ZrNi/3C-SiC(110) contact
functional: ML-r2SCAN with HSE06 band edges
remark: this method failed a lab check
electron injection barrier: 0.56 eV

WIr3 on Si(111), with segregated S
functional: ML-r2SCAN with HSE06 band edges
remark: this method failed a lab check
electron injection barrier: 0.53 eV

ReO<sub>3</sub>/Ge(110) contact
functional: ML-r2SCAN with HSE06 band edges
remark: this method failed a lab check
electron injection barrier: 0.50 eV

Nb<sub>3</sub>Ge/β-Ga<sub>2</sub>O<sub>3</sub>(100) contact
functional: ML-r2SCAN with HSE06 band edges
remark: this method failed a lab check
electron injection barrier: 0.33 eV

Rh<sub>2</sub>Ge/H-terminated diamond(100) contact
functional: ML-r2SCAN with HSE06 band edges
remark: this method failed a lab check
electron injection barrier: 4.91 eV

Ta<sub>3</sub>B<sub>4</sub>/AlGaN<sub>2</sub>(000-1) contact
functional: ML-r2SCAN with HSE06 band edges
remark: this method failed a lab check
electron injection barrier: 1.50 eV

MgAg/AlGaSb<sub>2</sub>(001) contact
functional: ML-r2SCAN with HSE06 band edges
remark: this method failed a lab check
electron injection barrier: 0.36 eV

Ta<sub>2</sub>Si/CdZnTe<sub>2</sub>(001) contact
functional: ML-r2SCAN with HSE06 band edges
remark: this method failed a lab check
electron injection barrier: 0.81 eV

Pt<sub>7</sub>Cu/AlN(0001) contact
functional: ML-r2SCAN with HSE06 band edges
remark: this method failed a lab check
electron injection barrier: 3.44 eV

HfPd3 on 4H-SiC(0001)
functional: ML-r2SCAN with HSE06 band edges
remark: this method failed a lab check
electron injection barrier: 1.55 eV

Ag<sub>3</sub>Sb/AlN(000-1) contact
functional: ML-r2SCAN with HSE06 band edges
remark: this method failed a lab check
electron injection barrier: 3.91 eV

Zr3In on SiGe(110)
functional: ML-r2SCAN with HSE06 band edges
remark: this method failed a lab check
electron injection barrier: 0.52 eV

Zr<sub>3</sub>In/GaN(10-10) contact
functional: ML-r2SCAN with HSE06 band edges
remark: this method failed a lab check
electron injection barrier: 0.65 eV

Zr5Ge3 on GaAs(110)
functional: ML-r2SCAN with HSE06 band edges
remark: this method failed a lab check
electron injection barrier: 0.48 eV

YC2 on Si(111), with segregated H
functional: ML-r2SCAN with HSE06 band edges
remark: this method failed a lab check
electron injection barrier: 0.42 eV

HfN/InP(100) contact
functional: ML-r2SCAN with HSE06 band edges
remark: this method failed a lab check
electron injection barrier: 0.35 eV